Surrogate-model predictions

rhombohedral MoS2(0001)/trigonal CaO2H2(0001) stack; estimated r²SCAN+rVV10; W_sep: 0.28 J/m^2
cubic TiNiSn(110)/orthorhombic Sr2SnS4(100) stack; estimated r²SCAN+rVV10; W_sep: 1.6 J/m^2
hexagonal Sm(0001)/WC-type MoP(10-10) stack; estimated r²SCAN+rVV10; W_sep: 3.51 J/m^2
Pnma CsPbBr3(010) on P21/c LaTaO4(001); estimated r²SCAN+rVV10; W_sep: 0.69 J/m^2
Fd-3m LiZn(111) on I4/mmm Gd2BiO2(101); estimated r²SCAN+rVV10; W_sep: 1.29 J/m^2
cubic Ir3Ge7(100)/skutterudite IrAs3(100) stack; estimated r²SCAN+rVV10 (remark: this method failed a lab check: work of separation); W_sep: 2.18 J/m^2
face-centered cubic Ag(100)/cubic LuPd(110) stack; estimated r²SCAN+rVV10; W_sep: 2.48 J/m^2
hexagonal MnTe(0001)/monoclinic As2Te3(001) stack; estimated r²SCAN+rVV10; W_sep: 0.45 J/m^2